These calculated values have been blurred a little, so none is exact

We ran approximate DFT (r2SCAN) on diffusion of interstitial gallium in trigonal GeO2 (P3_121, no. 152) (α-quartz, triply positive) and found that its energy barrier for migration along [0 0 1] is 0.32 eV.

We ran approximate hybrid DFT (HSE06) on Ni migration by the interstitial mechanism in BeO (P63mc) (wurtzite, charge 0) and found that its migration energy in the (0 0 1) plane is 0.71 eV.

We ran approximate DFT (r2SCAN) on diffusion of interstitial hafnium in tetragonal ZrSiO4 (I4_1/amd, no. 141) (zircon-type, net charge +4) and found that its energy barrier for migration along [0 0 1] is 0.91 eV.

We ran approximate hybrid DFT (HSE06) on magnesium-vacancy-assisted migration of magnesium-site lithium in cubic MgO (Fm-3m, no. 225) (rock-salt, triply negative) (remark: The guest and the vacancy have formal charges of one sign, so they may repel, and be kept together only by the definition) and found that its 3D migration energy barrier E_m is 1.28 eV.

When Ge migration by the interstitial mechanism in BN (P63/mmc) (hexagonal, charge +2) is calculated with approximate hybrid DFT (HSE06), the migration energy in the (0 0 1) plane is 0.74 eV.

When La migration by the interstitial mechanism in ZnO (P63mc) (wurtzite, charge +3) is calculated with approximate DFT (r2SCAN) (remark: In r2SCAN a form with the displaced host atom further from the guest, or the host further rearranged, lies up to 0.5 eV below the lowest compact form), the 3D migration energy barrier E_m is 1.19 eV.

We ran approximate DFT (r2SCAN) on diffusion of interstitial vanadium in cubic GaSb (F-43m, no. 216) (zinc-blende, singly positive, unpaired electrons: 4) (remark: In r2SCAN, at the lowest form, a mostly filled level lies 0.12 eV above the host's conduction edge, so with that method's gap the defect may not hold this charge there) and found that its 3D migration energy barrier E_m is 0.68 eV.

When diffusion of interstitial copper in orthorhombic HfO2 (Pca2_1, no. 29) (polar orthorhombic, singly positive) is calculated with approximate hybrid DFT (HSE06), the energy barrier for migration along [0 0 1] is 1.41 eV.

We ran approximate DFT (r2SCAN) on He migration by the interstitial mechanism in YOF (R-3m) (rhombohedral, charge 0) and found that its migration energy in the (0 0 1) plane is 1.8 eV.

We ran approximate hybrid DFT (HSE06) on diffusion of interstitial chromium in cubic SiC (F-43m, no. 216) (3C, singly positive, unpaired electrons: 5) and found that its 3D migration energy barrier E_m is 2.75 eV.

When Au migration by the interstitial mechanism in La2O3 (P-3m1) (hexagonal, charge -1) is calculated with approximate DFT (r2SCAN) (remark: In r2SCAN a form with the displaced host atom further from the guest, or the host further rearranged, lies up to 0.2 eV below the lowest compact form), the migration energy in the (0 0 1) plane is 1.08 eV.

When cobalt-vacancy-assisted migration of cobalt-site copper in hexagonal Co (P6_3/mmc, no. 194) (hcp) is calculated with approximate DFT (r2SCAN), the 3D migration energy barrier E_m is 0.75 eV.